PbSb4Te7 [P-3m1] / ML-r2SCAN / lattice vibrational free energy at 200 K -29 meV/atom
potassium thallium bromide (KTlBr4) [P212121] / ML-r²SCAN+rVV10 / cohesion energy calculated with SO coupling 2.4 eV per atom
silver mercury bromide (AgHgBr3) [P21/m] / ML-r²SCAN shifted to the HSE06 gap+SOC / Δn(589 nm) 0.3
strontium aluminum oxide (SrAl2O4) [P6122] / ML-r2SCAN / estimated direct band gap deformation potential ∂Eg,dir/∂ln V -4.3 eV